Rough figures, taken from calculations and perturbed at random.

Next is gallium substituted for germanium or silicon at the interface of Ge grown on Si(001) (sheet concentration of 1.69×10¹⁴ atoms/cm²), where approximate HSE06 puts the energy change on moving the impurity from bulk silicon to the interface at -0.6 eV.
The approximate r²SCAN E_seg (relative to bulk GaAs) for B in place of Ga or In at the interface of In0.25Ga0.75As on GaAs(001) (0.78×10¹⁴ per cm²) is about 0.0 eV.
In the approximate r²SCAN description of Te_N at the AlN/GaN(0001) interface (sheet concentration of 2.85×10¹⁴ atoms/cm²), the E_seg (relative to bulk AlN) is about -1.35 eV.
Based on approximate HSE06, the E_seg (relative to bulk GaN) for the Si-on-Al or Si-on-Ga substitutional defect at the interface of AlN on (0001) GaN (sheet concentration of 2.85×10¹⁴ atoms/cm²) is estimated at 0.26 eV.
Checked the approximate r²SCAN E_seg (relative to bulk In0.5Ga0.5As) for Te_As at the In0.5Al0.5As/In0.5Ga0.5As(001) interface (sheet concentration of 1.44×10¹⁴ atoms/cm²) and got about 0.07 eV.
Result for P_As at the Al0.5Ga0.5As/GaAs(001) interface (sheet concentration of 1.56×10¹⁴ atoms/cm²), approximate HSE06 level, E_seg (relative to bulk GaAs): about -0.03 eV.
The approximate HSE06 prediction for the E_seg (relative to bulk GaAs) of the Mn-on-Al or Mn-on-Ga substitutional defect at the interface of Al0.25Ga0.75As on (001) GaAs (sheet concentration of 1.56×10¹⁴ atoms/cm²) is 0.1 eV.
Approximate r²SCAN | the Sc-on-Al or Sc-on-Ga substitutional defect at the interface of AlN on (0001) GaN (sheet concentration of 2.85×10¹⁴ atoms/cm²) | E_seg (relative to bulk AlN) | 0.1 eV
Using approximate r²SCAN, we find that the E_seg (relative to bulk In0.25Ga0.75As) for the fluorine interstitial at the interface between In0.25Ga0.75As and the GaAs(001) substrate (sheet concentration of 0.78×10¹⁴ atoms/cm²) is about 0.0 eV.
Method: approximate r²SCAN; property: energy change on moving the impurity from bulk silicon to the interface; structure: Tl substituting for Ge or Si at the Si0.75Ge0.25/Si(001) heterointerface (sheet concentration of 0.84×10¹⁴ atoms/cm²) (remark: the alloy is an ordered stand-in); value: -0.11 eV.
Going by approximate r²SCAN, the E_seg (relative to bulk Si0.75Ge0.25) for H as an interstitial at the interface of Si on Si0.75Ge0.25(001) (0.83×10¹⁴ per cm²) (remark: the alloy is an ordered stand-in) should be about -0.08 eV.
The approximate HSE06 value of the E_seg (relative to bulk Al0.25Ga0.75As) for Cl as an interstitial at the interface of Al0.25Ga0.75As on GaAs(001) (1.56×10¹⁴ per cm²) is -0.01 eV.
The E_seg (relative to bulk In0.5Ga0.5As) obtained with approximate r²SCAN for the Sn-on-Ga or Sn-on-In substitutional defect at the interface of In0.5Ga0.5As on (001) InP (sheet concentration of 0.72×10¹⁴ atoms/cm²) is about 0.06 eV.
The E_seg (relative to bulk Si0.75Ge0.25) that approximate HSE06 assigns to In substituting for Ge or Si at the Si0.75Ge0.25/Si(110) heterointerface (sheet concentration of 1.19×10¹⁴ atoms/cm²) (remark: the alloy is an ordered stand-in) is 0.1 eV.
